Output of a DFT surrogate for real and hypothetical materials.

crystal	symmetry	method	hyperbolic bandwidth [eV]
Ta4Zn	C2/m	ML-r2SCAN	0.000
Ac2Rh5GeAl2	P4/mbm	ML-r2SCAN	0.000